Estimated by a model fitted to DFT

- monoclinic HfO2 (space group P21/c), La substituting for Hf next to a F_i interstitial: ML-HSE06 E_B (neutral) 1.79 eV
- corundum (Al2O3), Li on Al's site next to interstitial Co: ML-estimated HSE06 binding energy with the Fermi level at the conduction band's bottom -0.23 eV
- tetragonal rutile SnO2, F on O's site next to Li on Sn's site: ML-predicted HSE06 (remark: shallow levels aren't counted) transition level above valence band (+1/0) 0.58 eV
- α-quartz SiO2, complex of antimony at a silicon site and a Li_i interstitial: surrogate HSE06 energy released by the reaction Sb_Si(-1) + Li_i(-1) → Sb_Si–Li_i(-2) 1.03 eV